La6TaSi3Ge4 [#156] by ML-r²SCAN -> vibrational free energy at 100 K 22 meV per atom
Ag16Al15YbSe16S16 [#5] by ML-HSEsol -> volume 23 Å³ per atom
NaHCl2 [#166] by ML-r²SCAN -> electron mass parallel to the c-axis 0.5 m₀
Rb2(N3)Br [#127] by ML-r²SCAN+rVV10 -> Debye temperature from the mean phonon frequency 647 K
H19C14N3O6 [#156] by ML-r²SCAN+rVV10 and r²SCAN -> highest thickness coupling coefficient k_t² 1.5 %
MgHfAu4 [C2/m] by ML-r²SCAN -> solar-weighted absorptance of an optically thick sample 47 %
bismuth iridate (Bi2Ir2O7) [#74] by ML-r²SCAN -> zero-point energy correction 60 meV per atom
Cs3Ca2USe6 [#12], V_U, in the growth that favours it most by ML-r²SCAN with HSE06 band edges (remark: further charges may be stable) -> defect formation energy at the valence band maximum (q = +1) 2.5 eV